# Values estimated by a neural network for real and hypothetical materials (not simulated directly)

When the (001) face of cesium stannate (space group I-42m) is calculated with ML-r2SCAN+rVV10, the ionization energy is 3.68 eV.
When the (10-1) face of CaLa2CoO6 (space group P-1) is calculated with ML-r2SCAN+U, the ionization energy is 5.07 eV.
When the (10-10) face of KRhSiSeS3 (space group R-3) is calculated with ML-DFT-r2SCAN, the ionization energy is 4.84 eV.
When the (10-1) face of Na3AgHf2Se6 (space group C2/m) is calculated with ML-DFT-r2SCAN, the ionization energy is 5.13 eV.
When the (111) face of NaBa4Si2ON5 (space group P-1) is calculated with ML-DFT-r2SCAN, the ionization energy is 1.79 eV.
We ran ML-DFT-r2SCAN on the (100) face of strontium zinc oxide (space group Fd-3m) and found that its ionization energy is 4.11 eV.
When the (110) face of BiZnBS4 (space group P4/nnc) is calculated with ML-r2SCAN+rVV10, the ionization energy is 5.74 eV.
We ran ML-DFT-r2SCAN on the (0001) face of rhenium triiodide (space group R-3m) and found that its ionization energy is 5.76 eV.
We ran ML-r2SCAN+U on the (20-3) face of LiMnP2O7 (space group C2) and found that its ionization energy is 7.40 eV.
We ran ML-DFT-r2SCAN on the (001) surface of CsMgSb (space group P4/nmm) and found that its ionization energy is 1.72 eV.
We ran ML-DFT-PBEsol on the (001) face of BPON2 (space group P21) and found that its ionization energy is 7.45 eV.
When the (0001) face of YBiAlTe3 (space group P-3m1) is calculated with ML-r2SCAN+rVV10, the ionization energy is 5.00 eV.
When the (101) face of AsOIF2 (space group Pnma) is calculated with ML-r2SCAN+rVV10, the ionization energy is 7.35 eV.
We ran ML-r2SCAN+rVV10 on the (011) face of BaHfSe3 (space group P-1) and found that its ionization energy is 5.05 eV.
When the (110) face of Ra2ZnIrO6 (space group Fm-3m) is calculated with ML-DFT-r2SCAN, the ionization energy is 5.04 eV.
When the (010) surface of Ga2ScN3 (space group Imm2) is calculated with ML-DFT-PBEsol, the ionization energy is 4.91 eV.